Rough figures, taken from calculations and perturbed at random

Calculations on interstitial H (Hᵢ) diffusion in zinc-blende ZnS in F-43m (charge state +1) with approximate r²SCAN yield an energy barrier for three-dimensional migration of 0.65 eV.

With approximate r²SCAN, we obtain for interstitial Ta (Taᵢ) diffusion in tetragonal SnO in P4/nmm (charge state +2, unpaired electrons: 1) (remark: r2SCAN's barrier changed by +0.33 eV from the smaller supercell to the larger, so it may not be converged in the cell's size; In r2SCAN a form with the displaced host atom further from the guest, or the host further rearranged, lies up to 0.5 eV below the lowest compact form) a 2D migration barrier in the (0 0 1) plane of 1.79 eV.

Calculations on interstitial Mn (Mnᵢ) diffusion in 3C-SiC in F-43m (charge state +2, unpaired electrons: 5) with approximate r²SCAN yield an energy barrier for three-dimensional migration of 2.36 eV.

Calculations on interstitial Sn (Snᵢ) diffusion in bulk 2H-WSe₂ in P6₃/mmc (charge state +2) with approximate HSE06 (remark: r2SCAN's barrier changed by -0.26 eV from the smaller supercell to the larger, so it may not be converged in the cell's size) yield a 2D migration barrier in the (0 0 1) plane of 1.44 eV.